Surrogate-model predictions

| compound | functional | remark | result |
|---|---|---|---|
| tetragonal TaRu(101) deposited on cubic Pd13Te3(111) | ML-estimated r²SCAN+rVV10 | - | work per unit area to separate the interface into two free surfaces 4.05 J/m2 |
| Pm-3m LaZn(100) on P-3m1 Ti2O(0001) | ML-estimated r²SCAN+rVV10 | - | work per unit area to separate the interface into two free surfaces 3.14 J/m2 |
| NaCl-type InTe(111) deposited on orthorhombic GeSe(100) | ML-estimated r²SCAN+rVV10 | this method failed a lab check: work of separation | work per unit area to separate the interface into two free surfaces 0.44 J/m2 |
| hexagonal TlInS2(0001) deposited on monoclinic Y2Si2O7(110) | ML-estimated r²SCAN+rVV10 | - | work per unit area to separate the interface into two free surfaces 0.28 J/m2 |
| defect chalcopyrite ZnIn2Se4(100) deposited on orthorhombic Sr2Nb2O7(010) | ML-estimated r²SCAN+rVV10 | - | work per unit area to separate the interface into two free surfaces 0.21 J/m2 |
| Pm-3m TbHg(100) on Fm-3m LaTe(100) | ML-estimated r²SCAN+rVV10 | - | work per unit area to separate the interface into two free surfaces 1.5 J/m2 |
| hcp Er(0001) deposited on trigonal La2O2Se(0001) | ML-estimated r²SCAN+rVV10 | this method failed a lab check: work of separation | work per unit area to separate the interface into two free surfaces 1.67 J/m2 |
| rutile-type IrO2(101) deposited on cubic FeNi3(100) | ML-estimated r²SCAN+rVV10 | - | work per unit area to separate the interface into two free surfaces 3.93 J/m2 |
| orthorhombic LaScO3(001) deposited on cubic ZnSe(110) | ML-estimated r²SCAN+rVV10 | - | work per unit area to separate the interface into two free surfaces 1.07 J/m2 |
| Cmcm ZrGe2(001) on Pm-3m NdCd(110) | ML-estimated r²SCAN+rVV10 | - | work per unit area to separate the interface into two free surfaces 2.08 J/m2 |
| hexagonal Nb4AlC3(0001) deposited on rhombohedral KLaTe2(0001) | ML-estimated r²SCAN+rVV10 | this method failed a lab check: work of separation | work per unit area to separate the interface into two free surfaces 0.26 J/m2 |
| full-Heusler Co2FeAl(110) deposited on body-centered cubic Li(110) | ML-estimated r²SCAN+rVV10 | - | work per unit area to separate the interface into two free surfaces 2.02 J/m2 |
| face-centered cubic Al(100) deposited on rhombohedral MoB2(01-12) | ML-estimated r²SCAN+rVV10 | - | work per unit area to separate the interface into two free surfaces 3.07 J/m2 |
| Ir(001)/B-terminated aluminium diboride-structured VB2(0001) | ML-estimated r²SCAN+rVV10 | this method has passed no lab check, and failed one on pairs that react | reversible work per unit area to separate the interface into two free surfaces 5.23 J/m2 |
| trigonal SiTe2(0001) deposited on cubic SrTl(110) | ML-estimated r²SCAN+rVV10 | - | work per unit area to separate the interface into two free surfaces 1.34 J/m2 |
| Pnma ThS2(011) on P41212 TeO2(100) | ML-estimated r²SCAN+rVV10 | - | work per unit area to separate the interface into two free surfaces 1.07 J/m2 |